These calculated values have been blurred a little, so none is exact

We ran approximate HSE06 on the Ti_Hf-N_i pair in monoclinic HfO2 (remark: Ti_Hf–N_i(+5) may not be converged; Ti_Hf–N_i can rearrange into a lower defect; N_i can rearrange into a lower defect) and found that its binding energy (positive if they attract) (Ti_Hf(+1) + N_i(+3) + h⁺ → Ti_Hf–N_i(+5)) is 1.45 eV.
When Al on Si's site next to Bi on Si's site in silicon is calculated with approximate HSE06, the stabilization energy of the pair in Al_Si(-1) + Bi_Si(+1) → Al_Si–Bi_Si(0) is 0.57 eV.
We ran approximate HSE06 on cadmium replacing a gallium atom beside carbon replacing a nitrogen atom in wurtzite GaN (P63mc) (remark: C_N–Cd_Ga(+4) may not be converged; the host may rearrange around C_N(+3)) and found that its energy released by the reaction C_N(+3) + Cd_Ga(+1) → C_N–Cd_Ga(+4) is 4.47 eV.
We ran approximate HSE06 on a nearest-neighbor pair of a F_i interstitial and Nb at a Zr site in baddeleyite (ZrO2) (remark: Nb_Zr–F_i can rearrange into a lower defect; the host may rearrange around F_i(0); F_i can rearrange into a lower defect) and found that its binding energy (positive if they attract) (Nb_Zr(+1) + F_i(0) → Nb_Zr–F_i(+1)) is -0.06 eV.
We ran approximate HSE06 on the F_O-La_Zr complex in HfZrO4 (Pc) (an ordered alloy) and found that its binding energy (positive if they attract) (between neutral defects) is 4.97 eV.
We ran approximate HSE06 on a nearest-neighbor pair of interstitial H and a B_C substitution in 4H-SiC and found that its association energy for B_C(-1) + H_i(+1) → B_C–H_i(0) is 1.7 eV.
We ran approximate HSE06 on Be at an Al site next to Mg in place of one Al atom in wurtzite AlN and found that its fixed-charge binding energy (q = 0) is -0.03 eV.
We ran approximate HSE06 on C occupying one Al site immediately neighbouring Si on the Al sublattice in α-Al2O3 (remark: C_Al–Si_Al(-3) has rearranged away from the named sites; the host may rearrange around C_Al–Si_Al(-3); the host may rearrange around C_Al(-3)) and found that its energy gain upon C_Al(-3) + Si_Al(0) → C_Al–Si_Al(-3) is 3.86 eV.